Rough figures, taken from calculations and perturbed at random.

In the case of HfW2 on Si(111) (remark: this method failed its lab check), the p-type SBH from approximate r2SCAN with HSE06 band edges is about 0.72 eV.
For a tetragonal TiSb2 (101) contact to cubic InSb (110) (remark: this method failed a lab check: a barrier's change between two metals on one substrate), we find the approximate r2SCAN+rVV10 with HSE06 band edges p-type SBH to be about 0.3 eV.
Note that the approximate r2SCAN with hybrid band edges valence band offset (barrier for holes) for an a-B0.7Mg0.3O1.35 gate dielectric on GaN (remark: a learned potential made the glass) is 2.01 eV.
The approximate r2SCAN with HSE06 band edges value of the p-type SBH for the LaPd3–BAs (001) interface (remark: this method failed its lab check) is 0.66 eV.
